Neural-network predictions for possibly hypothetical materials (not calculations)

Q: What does ML-r2SCAN give for ordered Cd0.75Hg0.25S (P2_12_12_1)?
A: The estimated band gap with spin-orbit coupling is 1.1 eV.

Q: What does ML-r2SCAN give for Ca2Au5Ga2 (P4/mmm)?
A: The reflectance (550 nm) is 68 %.

Q: What does ML-r2SCAN give for KAgSeO4 (P31c)?
A: The elastic constant (C33) is 43 GPa.

Q: What does ML-r²SCAN+rVV10 shifted to the HSE06 gap give for C4H12InCo (P2_1/c)?
A: The birefringence at 589 nm is 0.07.

Q: What does ML-r2SCAN give for K7HfIrO8 (F-43m) (T = 300 K)?
A: The frequency below which heat is carried (50%) is 39 cm-1.

Q: What does ML-r²SCAN+rVV10 give for nickel diselenide (P-3m1)?
A: The reflectance (550 nm) is 64 %.

Task: estimate the ML-r2SCAN result for SrMgGa2S5 (Cm).
Answer: density 3.4 g/cm³

Q: What does ML-r2SCAN give for BaIrBSi2 (I4mm)?
A: The absorption of a small sphere in water (400 to 700 nm) is 18 μm²/μm³.

Q: What does ML-r2SCAN give for NpRu6O5 (Cmmm)?
A: The lead of parallel spins over the best other order is -5 meV per magnetic atom.

Task: estimate the ML-r²SCAN+U+rVV10 result for BaErCo4O7 (P1) (remark: 4f moments left out).
Answer: largest atomic moment 2.7 μB

Q: What does ML-r2SCAN give for Mg2CuZnN (P2_1/m)?
A: The interband ε2 (5 eV) is 5.0.

Q: What does ML-r²SCAN+rVV10 give for MgBe2O3 (Cmc21)?
A: The density is 3.1 g/cm³.

Task: estimate the ML-r2SCAN result for Cr2GaS3 (I-4m2).
Answer: size of the spin polarisation at Fermi level 3 %

Q: What does ML-r²SCAN+U give for lead tellurate (P2_1/c) (T = 300 K)?
A: The four phonon percent of heat carrying phonons scattering is 11.

Q: What does ML-r2SCAN give for AuP2 (Cmmm)?
A: The elastic constant (C33) is 180 GPa.

Q: What does ML-r2SCAN give for RbCu(CO3)F (Pmc2_1)?
A: The elastic constant (C44) is 20 GPa.